A fitted model's guesses for possibly hypothetical materials (not calculations)

ML-r²SCAN run on Hf2RuAl (Fm-3m, no. 225) finished: L* = 74.8
ML-r²SCAN run on Lu4Hf3O12 (P1, no. 1), for T = 300 K finished: thermal-conductivity-weighted median phonon group velocity = 2.71 km s⁻¹
ML-HSE06 run on NaLa4AuO8 (Cmmm, no. 65) finished: electronic polarizability = 26.4 Å³ per formula unit
ML-r²SCAN run on BaTa2O6 (C2/c) finished: specific heat cv at 298 K = 0.291 J/g·K